Formula	Functional	Remark	Electron barrier from the first layer into the second [eV]
ZnMgS (Zn content 25%)/ZnSSe (Se content 31.25%) heterojunction, strained to GaAs (001)	ML-HSE06+SOC	this method failed a lab check	-0.3
InAlAs (In content 87.5%)/AlAsSb (Sb content 31.25%) heterojunction, strained to GaAs$_{0.5}$Sb$_{0.5}$ (001)	ML-HSE06+SOC	this method failed a lab check	0.8
Zn$_{0.75}$Mg$_{0.25}$S$_{0.8125}$Te$_{0.1875}$/InAlP (In content 68.75%) heterojunction, strained to GaAs (001)	ML-HSE06+SOC	this method failed a lab check	0.1
cadmium sulfide/InGaAs (In content 50%) heterojunction, strained to In$_{0.75}$Al$_{0.25}$P (110)	ML-HSE06+SOC	this method failed a lab check	0.1
In0.3125Ga0.6875P/AlAs0.625P0.375 on GaAs(001)	ML-HSE06+SOC	this method failed a lab check	-0.3
GaAs$_{0.5625}$P$_{0.3125}$Sb$_{0.125}$/SiSn (Sn content 9.375%) heterojunction, strained to Si$_{0.75}$Ge$_{0.25}$ (001)	ML-HSE06+SOC	this method failed a lab check	-0.4
Si0.3125Ge0.6875/Si0.53125Ge0.46875 on Si0.25Ge0.75(110)	ML-HSE06+SOC	this method failed a lab check	-0.1
Si0.0625Ge0.9375/Ge0.96875Sn0.03125 on Si0.95Ge0.05(001)	ML-HSE06+SOC	this method failed a lab check	0.0
AlAsP (P content 87.5%)/AlGaAs (Al content 37.5%) heterojunction, strained to GaAs (001)	ML-HSE06+SOC	this method failed a lab check	0.6
ZnSTe (Te content 50%)/Hg$_{0.0625}$Zn$_{0.9375}$S$_{0.8125}$Te$_{0.1875}$ heterojunction, strained to Ge (110)	ML-HSE06+SOC	this method failed a lab check	-0.5
Al0.3125Ga0.6875As/GaAs0.875P0.125 on GaAs(001)	ML-HSE06+SOC	this method failed a lab check	-0.2
InAsP (P content 81.25%)/aluminum antimonide heterojunction, strained to InP (001)	ML-HSE06+SOC	this method failed a lab check	0.7